crystal & symmetry & case & theory & surface energy [J/m^2] \\
\hline
Zn$_{11}$Ga$_3$ & Amm2, no. 38 & (071)-oriented surface & ML-r2SCAN meta-GGA & 0.61 \\
Al5Cr7N14 & C2221 & (011) surface & ML-r2SCAN meta-GGA & 2.38 \\
Sc4LaSe3 & Ima2 & (110) surface & ML-r2SCAN meta-GGA & 0.86 \\
VTaO$_4$ & C2/c, no. 15 & (111)-oriented surface & ML-r2SCAN meta-GGA & 1.12 \\